Compound & Symmetry & System & Functional & Remark & Result \\
\hline
P₂S₃ & Pnma, no. 62 & single P ↔ S site swap, charge: 0 & ML-r2SCAN+rVV10 & - & swap energy ΔE_swap for two nearby atoms 2.2 eV \\
BaLa₂O₆Ti & Pc, no. 7 & Tb-for-Ba substitution (Tb_Ba) & ML-r2SCAN with HSE06 band edges & further charges may be stable; 4f levels left out & (+1/0) thermodynamic transition level above the valence band edge 4.0 eV \\
B₁₅LaNd₄Os₅ & I4, no. 79 & neutral vacancy on the Nd sublattice (V_Nd), Nd-rich & ML-r²SCAN & - & defect formation enthalpy ΔH_f 4.8 eV \\
Cs4K2CoSi2O8 & P42/mnm & - & ML-r²SCAN & without LO-TO splitting & highest phonon wavenumber at q = 0 (without LO–TO splitting) 959 cm⁻¹ \\
Ag₂I₄Zn(311) surface & Fd-3m, no. 227 & - & ML-r2SCAN+rVV10 & - & specific surface energy 0.2 J/m² \\
B₂CaNi₈V & P6/mmm, no. 191 & - & ML-r²SCAN & - & compression modulus 182 GPa \\
Ti5NbO12 & P1 & - & ML-HSE & - & high-frequency dielectric constant 6.6 \\
Zr(0001) deposited on CsCuO(110) & - & - & ML-r2SCAN+rVV10 & this method failed a lab check & ideal work of separation 0.5 J/m² \\
Hf₂Na₂OSb₂ & P-31m, no. 162 & - & ML-r²SCAN & - & formation energy -1.2 eV per atom \\
HfTiO4 & P-1 & Al on Hf's site & ML-HSE & further charges may be stable & (0/−1) thermodynamic transition level above the valence band edge 1.0 eV \\
C₂Si₃ & Pbcm, no. 57 & - & ML-r2SCAN, quasi-harmonic to first order & - & r²SCAN orientation-averaged coefficient of linear thermal expansion at 300 K 3 ×10⁻⁶ K⁻¹ \\
NaCuTiS3 & Pnma & Nb on Ti's site & ML-r2SCAN with HSE06 band edges & further charges may be stable & (+1/0) thermodynamic transition level above the valence band edge 0.5 eV \\